Estimates for ideal, clean interfaces

formula; method; remark; work of separation [J/m²]
Pm-3m BaZrO3(100) on Fd-3m Si(110); estimated r2SCAN+rVV10; -; 1.1
fcc Au(111)/hexagonal Al5C3N(0001) interface; estimated r2SCAN+rVV10; this method failed a lab check: work of separation; 1.2
rhombohedral Bi(0001)/trigonal Mg4Ta2O9(0001) interface; estimated r2SCAN+rVV10; this method failed a lab check: work of separation; 0.4
TiSi2(111) (Fddd)/orthorhombic GaO2H(100) interface; estimated r2SCAN+rVV10; this method failed a lab check: work of separation; 0.5
I4/mmm In(110) on P-3m1 Pd3P2S8(0001); estimated r2SCAN+rVV10; this method failed a lab check: work of separation; 0.2
P-421c Pd4S(100) on Pnma NaMgF3(101); estimated r2SCAN+rVV10; this method failed a lab check: work of separation; 0.7
δ-NbN(100)/wolframite InNbO4(010) interface; estimated r2SCAN+rVV10; this method failed a lab check: work of separation; 1.7
orthorhombic CrB(010)/tetragonal BaTiO3(110) interface; estimated r2SCAN+rVV10; this method failed a lab check: work of separation; 1.7
cubic LaMg2(100)/cubic ZrRh3(100) interface; estimated r2SCAN+rVV10; -; 3.8
Fd-3m C(110) on Fm-3m RbI(110); estimated r2SCAN+rVV10; -; 0.4
P21/c Co2Al9(101) on Pbcn Mo2C(101); estimated r2SCAN+rVV10; -; 3.7
orthorhombic YSi(111)/hexagonal Sr(10-10) interface; estimated r2SCAN+rVV10; -; 1.2
orthorhombic CaAg(010)/orthorhombic AgCu2PS4(010) interface; estimated r2SCAN+rVV10; this method failed a lab check: work of separation; 1.7
rhombohedral B(01-12)/rhombohedral Al2O3(01-12) interface; estimated r2SCAN+rVV10; -; 2.7
monoclinic TiO(201)/hexagonal NbN(10-12) interface; estimated r2SCAN+rVV10; -; 3.2
cubic LaS(100)/tetragonal AgGaSe2(101) interface; estimated r2SCAN+rVV10; this method failed a lab check: work of separation; 1.3